Estimates, from a fitted model

# ML-estimated highest phonon frequency [cm-1]; ML-estimated CTE [10⁻⁶/K]; ML-estimated Debye temperature [K]; ML-estimated enthalpy of formation ΔH_f [eV/atom]; ML-estimated bulk modulus [gigapascals]
GaNaS2: 390, 16, 270, -1.18, 36.0
MnNaC2: 1200, 17, 490, 0.08, 77
K0.95Ni1.9Rh0.1Se2: 270, 27, 200, -0.61, 37.6
Ag2B: 600, 16, 260, 0.24, 113
Ir7Ge2: 250, 8, 280, -0.15, 305
Bi9Co3Gd3Al2Ca5: 300, 15, 180, -0.69, 48.2
BaTiGe3O9: 940, 3.6, 440, -2.46, 101
TlI3: 150, 42, 92, -0.34, 10.3
MoCs2Br6: 250, 35, 120, -1.39, 12.2
TbP0.98V0.02O4: 1100, 5.8, 490, -3.38, 141
ZrAsO4: 880, 4.7, 520, -2.63, 158
FBr: 490, 46, 140, -0.58, 9.6
NaAuC1.97Si0.03 (space group P4/mmm, tetragonal): 2000, 20, 240, 0.26, 38.2
K2Si29: 530, 7.0, 520, -0.04, 81
V3Ti2O9: 760, 11, 600, -2.87, 181
Hf0.994Zr0.006CS4: 1200, 14, 190, -0.75, 20.9
TlNbGe3O9: 990, 4.8, 350, -2.01, 60
CuZrN (space group I4/mmm, tetragonal): 560, 10, 440, -1.03, 157
Fe2S3: 410, 18, 380, -0.54, 62
Ta5Si4: 480, 7.8, 430, -0.58, 223
CuMg3Cs4F12: 560, 19, 300, -3.26, 41.9
V4GaO8: 730, 11, 600, -2.51, 214
Y5Lu3O12 (space group Ia-3d): 640, 8, 440, -3.93, 148
Ba2CsClO6: 950, 27, 230, -1.81, 46.5
MoSr2O5: 890, 13, 370, -2.81, 70
SeCl6: 460, 36, 150, -0.31, 8.6
I9Na3Y2: 190, 30, 120, -1.53, 11.7
V2C3O12 (space group P21/c): 1700, 22, 370, -1.75, 20.9
AlNi2SbO6: 760, 9, 620, -1.97, 204
RhTiSb: 230, 9, 330, -0.88, 139
PrP0.94V0.06O4: 1100, 9, 470, -3.32, 119
LuLiSe2: 250, 17, 240, -1.87, 46.0